Estimates for ideal, clean interfaces

Compound  Functional  Remark  Result
TaO2 (100) covered by tetragonal MoO2 (100)  ML-estimated r2SCAN+rVV10  -  ideal work of separation (W_sep) 1.48 J m⁻²
C2/m CuNbO3(110) on I41/amd ScVO4(101)  ML-estimated r2SCAN+rVV10  -  ideal work of separation (W_sep) 0.95 J m⁻²
LaZn (110) covered by Pd3B (010)  ML-estimated r2SCAN+rVV10  -  ideal work of separation (W_sep) 3.11 J m⁻²
Ti2AlC (0001) covered by ZrW2 (110)  ML-estimated r2SCAN+rVV10  -  ideal work of separation (W_sep) 4.33 J m⁻²
P21/m ZrTe3(10-1) on Pnma Pd3B(001)  ML-estimated r2SCAN+rVV10  -  ideal work of separation (W_sep) 1.57 J m⁻²
Pd(111) on Sn-ended Zr2SnC(0001) (211 MAX structure)  ML-estimated r2SCAN+rVV10  this method has passed no lab check, and failed one on pairs that react  separation work 3.81 J m⁻²
LaNbO4 (110) covered by CuTe (001)  ML-estimated r2SCAN+rVV10  this method failed a lab check: work of separation  ideal work of separation (W_sep) 0.42 J m⁻²
PbTi3O7 (001) covered by PbI2 (0001)  ML-estimated r2SCAN+rVV10  -  ideal work of separation (W_sep) 0.27 J m⁻²
monoclinic MoO2 (100) covered by Nb (110)  ML-estimated r2SCAN+rVV10  -  ideal work of separation (W_sep) 3.16 J m⁻²
Ti3O (0001) covered by TaO2 (100)  ML-estimated r2SCAN+rVV10  -  ideal work of separation (W_sep) 4.1 J m⁻²
Li2PdO2 (011) covered by K3As (0001)  ML-estimated r2SCAN+rVV10  -  ideal work of separation (W_sep) 0.68 J m⁻²
P6/mmm ZrB2(10-11) on I4/m Hf5Te4(110)  ML-estimated r2SCAN+rVV10  -  ideal work of separation (W_sep) 1.76 J m⁻²
Ni (100) covered by HfSi (210)  ML-estimated r2SCAN+rVV10  -  ideal work of separation (W_sep) 4.01 J m⁻²
VTc (111) covered by TiRe (100)  ML-estimated r2SCAN+rVV10  -  ideal work of separation (W_sep) 6.07 J m⁻²
TaAs2 (20-1) covered by Ni3C (01-12)  ML-estimated r2SCAN+rVV10  -  ideal work of separation (W_sep) 3.23 J m⁻²
BaMg2P2 (0001) covered by Nb3Au (111)  ML-estimated r2SCAN+rVV10  this method failed a lab check: work of separation  ideal work of separation (W_sep) 2.52 J m⁻²
Pa-3 PdAs2(111) on Fm-3m Co(111)  ML-estimated r2SCAN+rVV10  -  ideal work of separation (W_sep) 2.86 J m⁻²
LiC (112) covered by KO (110)  ML-estimated r2SCAN+rVV10  -  ideal work of separation (W_sep) 0.7 J m⁻²
Cu2CdGeTe4 (001) covered by KLaS2 (10-14)  ML-estimated r2SCAN+rVV10  -  ideal work of separation (W_sep) 0.62 J m⁻²
TaN (11-20) [P-6m2] covered by Fe (100)  ML-estimated r2SCAN+rVV10  -  ideal work of separation (W_sep) 4.2 J m⁻²
MgF2 (110) covered by ScSi (010)  ML-estimated r2SCAN+rVV10  this method failed a lab check: work of separation  ideal work of separation (W_sep) 0.58 J m⁻²
SrIn2O4 (001) covered by SnO2 (110)  ML-estimated r2SCAN+rVV10  -  ideal work of separation (W_sep) 1.31 J m⁻²
FeSi (100) covered by CsF (100)  ML-estimated r2SCAN+rVV10  -  ideal work of separation (W_sep) 0.75 J m⁻²
Sn (100) on top of Y-terminated aluminium diboride-type YB2 (0001)  ML-estimated r2SCAN+rVV10  this method has passed no lab check, and failed one on pairs that react  separation work 2.32 J m⁻²
SmRh (110) covered by Mo3Si (110)  ML-estimated r2SCAN+rVV10  -  ideal work of separation (W_sep) 3.9 J m⁻²
Pm-3n V3Ge(111) on R-3m RbLuO2(0001)  ML-estimated r2SCAN+rVV10  this method failed a lab check: work of separation  ideal work of separation (W_sep) 0.42 J m⁻²
WN (0001) covered by B13C2 (0001)  ML-estimated r2SCAN+rVV10  -  ideal work of separation (W_sep) 6.46 J m⁻²
NdZn (100) covered by YAg (111)  ML-estimated r2SCAN+rVV10  -  ideal work of separation (W_sep) 2.36 J m⁻²
GeS (100) covered by BiOF (001)  ML-estimated r2SCAN+rVV10  -  ideal work of separation (W_sep) 0.31 J m⁻²
Fm-3m Cu(100) on Cmcm NiB(010)  ML-estimated r2SCAN+rVV10  -  ideal work of separation (W_sep) 3.05 J m⁻²
P63/mmc LiO(11-20) on Pm-3m LaAlO3(110)  ML-estimated r2SCAN+rVV10  -  ideal work of separation (W_sep) 2.2 J m⁻²
Cu2HgSiSe4 (110) covered by Cu2CdSiSe4 (110)  ML-estimated r2SCAN+rVV10  -  ideal work of separation (W_sep) 0.57 J m⁻²